Estimates, from a fitted model

Each compound, then its ML-estimated shear modulus μ [GPa]
SrAgCl (P6_3/mmc) | 15
SiFe2C (P63/mmc) | 110
Ru3O4 | 90
Mo5In0.08Si0.92B2 | 140
Li0.95V0.05Pt | 52
Fe0.98Ni0.02 | 78
MnB2O4 | 90
Te2Sn | 14
Ti6AlPC4 | 140
Sr4V4Ge3Ni6O26 | 49
Ba2HfSnO6 (Fm-3m) | 100
Zn0.74Fe0.18Mg0.076Co0.004Cr2O4 | 76
GeNi2N | 66
Mg2.55Ba0.45Sb1.4925Bi0.4975Te0.01 | 21
Mn4Fe2Si7C | 120
BaP6Pd9S25 | 12